| crystal | space group | case | method | formation energy [eV] |
|---|---|---|---|---|
| CeMn3Cr4O12 | Im-3 | neutral O vacancy, O-rich | ML-r2SCAN+U | 5.00 |
| AgZn2O4Lu | P2_1/c, monoclinic | neutral O vacancy, under oxygen-rich conditions | ML-HSE06 hybrid DFT | 3.53 |